Estimates, from a fitted model

For each compound: ML-estimated Poisson coefficient; ML-estimated point of fusion [kelvin]; ML-estimated ΔH_f [eV/atom]; ML-estimated Vickers hardness [GPa]
Y₂As is 0.25 2207 -1.22 3.98
Zn3Ge is 0.32 557 0.00 2.76
Si₀.₉₄Sn₀.₀₆C₁.₀₁₇B₀.₀₁₅ is 0.17 2386 -0.27 25.4
OsNiGd is 0.32 1770 -0.31 6.2
BaInCuSe3 is 0.28 1234 -1.17 1.86
Hf0.25Zr0.75N0.94 is 0.25 3381 -1.95 18.6
RhGe₃ is 0.28 1090 -0.25 5.7
LiNb4TiN4 is 0.25 2360 -1.23 12.5